Estimated by a model fitted to DFT

Compound; Theory; Remark; Interfacial work of separation [J m-2]
Fm-3m Co2MnSi(110) on Fd-3m ScNi2(110); ML-predicted r2SCAN+rVV10; -; 4
hexagonal CaIn₂P₂(101̄0) on a cubic CdS(110) substrate; ML-predicted r2SCAN+rVV10; -; 0.8
zinc-blende AlSb(110) on a cubic GaP(110) substrate; ML-predicted r2SCAN+rVV10; -; 0.9
Fm-3m Rb2Te(110) on R-3m RbTbSe2(10-14); ML-predicted r2SCAN+rVV10; -; 0.3
film of Nb(110) on FeSi-structured CoSi(110); ML-predicted r2SCAN+rVV10; this method has passed no lab check, and failed one on pairs that react; 3.9
hexagonal Be(0001) on a cubic TiRu(110) substrate; ML-predicted r2SCAN+rVV10; -; 4.1
cubic LaNi₂(110) on a cubic Rb₂Se(110) substrate; ML-predicted r2SCAN+rVV10; this method failed a lab check: work of separation; 0.6
R-3 MgTiO3(0001) on P-3m1 Ag2BaS2(0001); ML-predicted r2SCAN+rVV10; -; 0.9
MAX-phase Ti₂GaN(0001) on a cubic Cu₃Au(110) substrate; ML-predicted r2SCAN+rVV10; -; 4.1
tetragonal MnIr(110) on a hexagonal TaB₂(0001) substrate; ML-predicted r2SCAN+rVV10; -; 5.3
antifluorite Li₂O(111) on a perovskite GdScO₃(100) substrate; ML-predicted r2SCAN+rVV10; -; 0.9
cubic Cs₂PbCl₆(110) on a cubic La₂Hf₂O₇(110) substrate; ML-predicted r2SCAN+rVV10; -; 0.7
Pm-3m NbIr3(111) on I4/mmm In(001); ML-predicted r2SCAN+rVV10; -; 2.9
F-43m BeSe(110) on Fm-3m Li2Te(110); ML-predicted r2SCAN+rVV10; -; 0.3
cubic CuCl(110) on a cubic GaP(110) substrate; ML-predicted r2SCAN+rVV10; -; 1.2
orthorhombic Mo₂C(010) on a cubic Na₂S(111) substrate; ML-predicted r2SCAN+rVV10; this method failed a lab check: work of separation; 1
film of Rh(001) on Al₂O₃(100) (β-gallia type); ML-predicted r2SCAN+rVV10; this method failed a lab check: a work of adhesion's change between two substrates; 0.9
film of Li(110) on Pt-terminated delafossite-structured PtCoO₂(0001); ML-predicted r2SCAN+rVV10; this method has passed no lab check, and failed one on pairs that react; 3.8
tetragonal BaTiO₃(100) on a cubic InSb(100) substrate; ML-predicted r2SCAN+rVV10; -; 0.7
cubic SrMg(111) on a cubic TiPtGe(110) substrate; ML-predicted r2SCAN+rVV10; this method failed a lab check: work of separation; 2.3
cubic Ba₃SnO(110) on an orthorhombic CaAg(001) substrate; ML-predicted r2SCAN+rVV10; -; 0.8
orthorhombic CoB(210) on a tetragonal W₂B(001) substrate; ML-predicted r2SCAN+rVV10; -; 5.6
cubic PbTiO₃(100) on a cubic CsCl(110) substrate; ML-predicted r2SCAN+rVV10; -; 0.6
Pm-3m TbHg(110) on P6/mmm ZrB2(10-11); ML-predicted r2SCAN+rVV10; -; 2.6
A15 Nb₃Te(110) on an orthorhombic GaO₂H(100) substrate; ML-predicted r2SCAN+rVV10; this method failed a lab check: work of separation; 1.6
cubic SrTl(100) on a monoclinic MoO₂(010) substrate; ML-predicted r2SCAN+rVV10; -; 2.2
CsCl-type YbIn(110) on a tetragonal Y₂BiO₂(001) substrate; ML-predicted r2SCAN+rVV10; -; 2
P63/mmc Dy(10-10) on C2/m Al2O3(100); ML-predicted r2SCAN+rVV10; this method failed a lab check: work of separation; 1.3
P3121 IrGe4(10-10) on I4/mmm MoSi2(001); ML-predicted r2SCAN+rVV10; -; 2.4
orthorhombic TiSi(001) on a tetragonal Ti₃Ge(101) substrate; ML-predicted r2SCAN+rVV10; -; 3.2
tetragonal AlInAs₂(100) [zincblende (110)] on an orthorhombic CaZrO₃(001) substrate; ML-predicted r2SCAN+rVV10; -; 1.8
413 MAX phase AlTi₄N₃(0001) on a fcc Pb(100) substrate; ML-predicted r2SCAN+rVV10; -; 2.5